CaTi4S8 (C2/m), (20-1) surface; ML-DFT-r2SCAN; work function 4.43 eV
a-Al0.08Si0.08As0.36Se0.48; ML-r²SCAN+rVV10 (remark: a learned potential made the glass); formation energy E_f -0.23 eV atom⁻¹
HSi2O3F3 (P3); ML-DFT-r2SCAN; valence-band hole effective mass 9.0 mₑ
MgGeS2 (P3m1); ML-r²SCAN+rVV10 (remark: without LO-TO splitting); highest phonon wavenumber at q = 0 (without LO–TO splitting) 349 cm-1
NaNb2CN2 (P63/mmc); ML-DFT-r2SCAN; electron-phonon resistivity at 300 K 80 μΩ-cm
a-P0.95Ta0.05O2.5; ML-r²SCAN with HSE06's shift (remark: a learned potential made the glass; this method failed a lab check); estimated E_Tauc 6.24 eV
monolayer ZrSe3 on Ir(100); ML-r²SCAN+rVV10; rigid work of separation 2.51 J m-2
monolayer GeS on PdTe2; ML-r²SCAN+rVV10; rigid work of separation 0.34 J m-2
Co0.73Zr0.16W0.11 amorphous alloy; ML-DFT-r2SCAN (remark: a learned potential made the glass); mass per unit volume 9.86 g/cm³
monolayer BiOI on Ti2CCl2; ML-r²SCAN+rVV10; rigid work of separation 0.23 J m-2
Ni4SnGe2Pb2O12 (R-3); ML-r²SCAN+rVV10; modulus of elasticity in shear 38.3 GPa
CdIn2SiAs4 (I-42m), cobalt-on-silicon substitution; an ML model of the study of a defect (r²SCAN+rVV10, against HSE06's band edges) (remark: further charges may be stable); defect formation energy at mid-gap under the most favorable growth conditions 2.10 eV